Surrogate-model predictions for possibly hypothetical materials (not first-principles results):

According to ML-hybrid DFT (HSE06), the Ca3GdSb3(33-1) surface [Cc, monoclinic] (from the bulk band edges) has an ionization energy of 3.74 eV.